Surrogate-model predictions

ML-HSE06 predicts that a single Ti atom replacing Hf directly beside Li at a site normally held by Zr in Hf0.5Zr0.5O2 in hafnia's polar orthorhombic form, with Hf and Zr in alternate (001) planes (remark: shallow levels aren't counted) has a transition level below conduction band (0/-1) of 4.5 eV. estimated HSE06 predicts that a single Si atom replacing N with substitutional In on the Ga site as its nearest neighbour in wurtzite GaN (remark: shallow levels aren't counted) has an energy of the +3/+1 transition below the conduction band bottom of 2.62 eV. ML-estimated HSE06 predicts that the Sr_Y-V_O complex in bixbyite Y2O3 (remark: shallow levels aren't counted) has a 0/-1 thermodynamic level below the CBM of 1.04 eV. ML-predicted HSE06 gives Cd substituting for Zr next to substitutional Si on the Zr site in monoclinic ZrO2 (P21/c) (remark: shallow levels aren't counted) a transition level below conduction band (+2/+1) of 5.03 eV. ML-predicted HSE06 predicts that P substituting for Hf beside a C atom occupying an O site in monoclinic HfO2 (remark: shallow levels aren't counted) has a charge transition level (+7/+5) below the conduction band minimum of 4.32 eV. estimated HSE06 predicts that substitutional O on the N site next to Sb on the Si sublattice in orthorhombic Si2N2O (remark: shallow levels aren't counted) has a charge transition level (+2/0) below the conduction band minimum of 4.54 eV. surrogate HSE06 gives a nearest-neighbor pair of substitutional P on the O sublattice and Be on the La site in hexagonal La2O3 (remark: shallow levels aren't counted) a E_C − ε(+4/+2) of 2.83 eV. ML-predicted HSE06 predicts that one Ge atom in place of a host Al atom as a nearest neighbour of a single N interstitial in α-Al2O3 (R-3c) (remark: shallow levels aren't counted) has a depth of the +2/+1 level below the CBM of 5.79 eV. surrogate HSE06 predicts that a single C interstitial adjacent to a single F interstitial in diamond (C) (remark: shallow levels aren't counted) has a CBM-referenced depth of ε(+1/0) of 5.1 eV. ML-predicted HSE06 gives a complex of one Cl atom in place of a host Ge atom and As substituting for Ge at nearest-neighbour separation in germanium (remark: shallow levels aren't counted) a transition level below conduction band (+2/+1) of 0.44 eV. surrogate HSE06 gives the Pd_C substitutional defect paired with the Be_Si substitutional defect at nearest-neighbour distance in 4H-SiC (remark: shallow levels aren't counted) a E_C − ε(-1/-2) of 0.6 eV. surrogate HSE06 predicts that one Zr atom in place of a host Ga atom as a nearest neighbour of the Cd-on-Ga substitution in zinc-blende GaP (remark: shallow levels aren't counted) has a 0/-1 level below the conduction band minimum of 0.1 eV. surrogate HSE06 gives a complex of Mo occupying one Ga site and the Li_Ga substitutional defect at nearest-neighbour separation in beta-Ga2O3 (remark: shallow levels aren't counted) a distance of the 0/-1 level below the conduction band of 1.27 eV. ML-predicted HSE06 gives interstitial Ni next to interstitial Si in silicon (remark: shallow levels aren't counted) a E_C − ε(0/-1) of 0.1 eV.